Estimates only: a machine-learned model predicted what each named method would give, and no value below is a calculation or measurement. Some random noise has been added.

[estimated HSE06] The defect binding energy (pair and separate parts all uncharged, positive means bound) for Re substituting for Si next to an extra Na atom between lattice sites in Si (Fd-3m) is 1.7 eV.
Density functional theory with estimated HSE06 puts the binding energy (cost of moving the two defects far apart, all species neutral) for the nearest-neighbour configuration of Co on a host lattice site and the Cu-on-Ge substitution in Ge at 0.31 eV.
Evaluating the segregation energy (minimum dopant energy over interface sites minus its energy within the semiconductor) for Mg on a host lattice site at the junction of PtZn and Si(001) (remark: an idealized interface) with estimated r2SCAN gives about -3.54 eV.
Going by estimated r2SCAN, the interfacial work of separation (both surfaces relaxed, impurity retained by the one that binds it more strongly) for an interface holding 1.1e15 atoms/cm² of Zr between Cr(110) and rock salt-type TiN(110) (remark: not checked against measurements) should be about 3.6 J/m2.
This section concerns Nb at an interstitial site at an interface site in the PtGe2/Si(001) stack (remark: an idealized interface), whose bulk-to-interface transfer energy (dopant energy at the best interface site minus that in the semiconductor) in estimated r2SCAN is about -1.90 eV.
In the case of Sb(0001)/Mo-ended cubic perovskite-type SrMoO3(001) with O at a dose of 7.2e14 cm^-2 between film and substrate (remark: this method has passed no lab check, and failed one on pairs that react), the film-substrate work of separation (including relaxation, with the impurity remaining on the surface where it is more stable) from estimated r2SCAN+rVV10 is about 0.77 J/m².
The estimated HSE06 pair dissociation energy (energy needed to split the neutral pair into isolated neutral defects) for a single Li atom replacing Ge paired with one Pt atom in an interstitial position at nearest-neighbour distance in SiGe, ordered as zinc blende (the real alloy is random) is 4.02 eV.
The short answer is that the estimated HSE06 pair binding strength (energy by which the neutral pair lies below its separate neutral constituents) for 3C-SiC with a single Nb interstitial sitting right next to the Zr interstitial is about 3.42 eV.
For the relaxed interfacial work of separation for an interface holding a sheet density of 4.5e14 Cl atoms per cm² between Cu(001) and ZrO2-ended cubic perovskite-type BaZrO3(001) (remark: not checked against measurements), the estimated r2SCAN value is 0.23 J/m2.
Density functional theory with estimated HSE06 puts the total binding energy for the vacancy-centred Be3AlV cluster in Ge (Fd-3m) (remark: all defects neutral) at 2.38 eV.
Next is the Mo-on-Ge substitution as a nearest neighbour of N occupying one Ge site in germanium, where estimated HSE06 puts the binding energy (separated minus paired, all defects neutral) at 2.71 eV.
According to estimated r2SCAN, the impurity-modified work of separation for Au(111) in contact with TiSi2(010) (C49 structure) across an interface containing 13.6 atoms/nm² of S (remark: not checked against measurements) equals 0.4 J/m².
The estimated HSE06 value of the cluster binding energy (isolated neutral vacancy and dopants minus the neutral cluster) for the Si2AlV complex in Ge (Fd-3m) is 0.8 eV.
In the estimated r2SCAN description of the Pd/Si(001) interface with a single Mo interstitial (remark: an idealized interface), the bulk-to-interface transfer energy (dopant energy at the best interface site minus that in the semiconductor) is -2.01 eV.
